Properties predicted by machine learning for known or invented materials.

[ML-r2SCANh] K₂Na₂ScIn₃O₈ (space group P3m1): electronic permittivity = 3.45
[ML-r²SCAN] LaSCl (space group P4/nmm): electronic permittivity by r2SCAN = 5.21
[ML-r²SCAN] NiTi2GeO6 (space group I4/mcm): electronic permittivity by r2SCAN = 6.52
[ML-HSE06] CsLaZnFeSe₃S₂ (space group P2₁/c): electronic permittivity = 5.81
[ML-r²SCAN] Ba₃AlN₃ (space group P6₃/m): electronic permittivity by r2SCAN = 6.42
[ML-r²SCAN] Rb₂AgTaS₄ (space group Fddd): electronic permittivity by r2SCAN = 3.79
[ML-r²SCAN] GaSi₃N₅ (space group P2₁): electronic permittivity = 4.26
[ML-r²SCAN] BaSrCl₂F₁₀ (space group I4/mcm): electronic permittivity by r2SCAN = 2.45